Estimates, from a fitted model

For each compound: ML-estimated band gap [electronvolts]; ML-estimated static dielectric constant ε_s; ML-estimated formation enthalpy [eV per atom]
TbCsSe$_4$ 1.7 10.9 -1.35
Er$_2$RbGeS$_7$ 2.8 10.9 -1.51
Eu$_3$O$_5$ 4.3 16.6 -3.38
Ca$_{1.68}$Pr$_{0.32}$CoO$_4$ 1.2 17.0 -2.51
Cu$_2$Zn$_{0.45}$Mg$_{0.55}$PtS$_4$ 1.3 11.2 -0.56
Cu$_3$La$_6$ClO$_{10}$ [Pnma, no. 62] 3.0 14.9 -2.99
Ba$_{0.98}$NaSr$_{0.02}$S$_2$ 2.5 11.5 -1.71
TiGaAsO6 3.3 20.0 -2.24
TaW$_{0.2}$Mo$_{0.8}$O$_4$ 1.0 26.3 -2.55
Ag$_2$CdGeO$_{2.53}$Se$_{1.47}$ 1.7 11.1 -0.85
InK$_{1.75}$Bi$_{4.8875}$Y$_{0.8625}$Se$_{11}$ 0.8 50.0 -0.69
Cs1.8Rb0.2SnP2Se6 [P21/c] 2.1 11.8 -0.67
In$_2$Dy$_2$La$_2$S$_9$ 1.8 21.3 -1.85
K$_3$BSe$_3$ 2.9 7.0 -1.07
Ba$_2$BeAs$_2$ 1.1 18.4 -1.02
Ti3Cu4HgSeF19 2.2 9.5 -2.55
Zn$_{0.9}$Mn$_{0.1}$Se 2.8 9.5 -0.85
Sc$_2$SrSe$_4$ 1.8 17.0 -2.04
MnS$_{0.5}$O$_{1.5}$ 3.7 10.3 -1.73
RbPrO2 [R-3m] 4.4 15.3 -2.85
MgBaGeSe$_4$ 2.5 10.3 -1.28
Sm$_4$Hf$_{0.3}$Te$_{2.7}$O$_4$ 1.7 21.5 -3.00
BeZn3S3.97O0.03 4.0 8.3 -1.09
GaNa$_6$Sb$_3$ 0.8 13.4 -0.49
K$_2$V$_{0.92}$Nb$_{0.08}$AgS$_4$ 1.9 8.5 -1.01
SnMnLi2O4 2.8 11.5 -2.14
K$_3$NaSn$_{2.88}$Nb$_{0.12}$Se$_8$ 2.1 10.2 -0.87
Zn$_{0.8}$Mn$_{0.2}$S 3.5 8.7 -1.03
Cr2C(NCl)2 2.2 6.7 -0.64
EuHg$_{0.03}$Cd$_{0.97}$GeS$_4$ 2.5 10.7 -1.18
LiFeP$_{1.9}$As$_{0.1}$O$_7$ 2.6 9.0 -2.35
Rb0.3K0.7YbP4O12 [P21/c] 4.0 6.4 -2.77